Estimated by a model fitted to DFT

Within ML-predicted HSE06, a silicon substitutional on hafnium paired with a tellurium substitutional on oxygen (Si_Hf–Te_O) in monoclinic hafnium oxide (remark: shallow levels aren't counted) is found to have an ε(0/2−) − Ev of 5.15 eV.